In place of calculations or measurements, all entries below give a machine-learned model's estimate of what the named method would yield. Some random noise has been added.

For the binding energy of the complex (neutral defects, positive if bound) of interstitial Hf next to interstitial Ru in diamond-cubic Ge (Fd-3m), surrogate hybrid DFT (HSE06) yields 1.8 eV.
The value we adopt for the surrogate hybrid DFT (HSE06) incremental interstitial binding energy of a single Ag interstitial held at a vacant site bordered by three C in substitutional positions in diamond-cubic Ge (Fd-3m) (remark: all defects neutral) is about 4.3 eV.
In the case of the Zn2P2V complex in diamond cubic Si (Fd-3m), the total neutral-cluster binding energy from surrogate hybrid DFT (HSE06) is about 6.7 eV.
Surrogate hybrid DFT (HSE06) predicts the trap binding energy (last interstitial only, all species neutral, positive if trapped) for an extra Zn atom between lattice sites trapped by a vacancy with three As on neighbouring lattice sites in diamond cubic Si to be about 4.8 eV.
Note that the surrogate hybrid DFT (HSE06) interstitial-to-cluster binding energy for diamond-cubic Ge containing the F_i defect attached to a vacancy whose nearest neighbours include four Sn (remark: all defects neutral) is 1.2 eV.
Note that the surrogate hybrid DFT (HSE06) neutral-interstitial binding energy for diamond-cubic germanium containing an extra Mn atom between lattice sites attached to the Sb2V cluster is 3.0 eV.
Q: What is the surrogate hybrid DFT (HSE06) pair binding energy (neutral defects, > 0 is attractive) for interstitial H next to interstitial Ti in diamond cubic Si (Fd-3m)? A: 1.8 eV.
With exchange and correlation described by surrogate hybrid DFT (HSE06), the binding energy (positive if they attract) (between neutral defects) for the chlorine-chromium pair (Cl_{Si}–Crᵢ) in diamond cubic silicon is 1.84 eV.
System: F substituting for Ge complexed with vanadium substituting for Si in zinc-blende Si0.5Ge0.5 (F-43m, an ordered alloy); functional: surrogate hybrid DFT (HSE06); binding energy for neutral defects (energy released on pairing): 2.4 eV.
We report the surrogate hybrid DFT (HSE06) pairing energy (neutral defects, positive if bound) for a Ba-on-Ge substitution complexed with a vanadium-on-Si substitution in zinc-blende Si0.5Ge0.5 (F-43m, No. 216, long-range-ordered alloy) as about 2.9 eV.
For the association energy (isolated defects minus complex) for neutral defects for a substitutional vanadium dopant complexed with a scandium interstitial defect in silicon, the surrogate hybrid DFT (HSE06) value is 1.8 eV.
In this work, the pair binding energy for neutral defects (isolated defects minus complex) for Ga on Ge's site next to interstitial Ta in zinc-blende SiGe (F-43m, an ordered alloy) at the surrogate hybrid DFT (HSE06) level is 1.4 eV.
The surrogate hybrid DFT (HSE06) number for the binding energy (positive if they attract) (between neutral defects) of Al on Ge's site next to Be on Ge's site in diamond-cubic Ge (Fd-3m) is 0.1 eV.
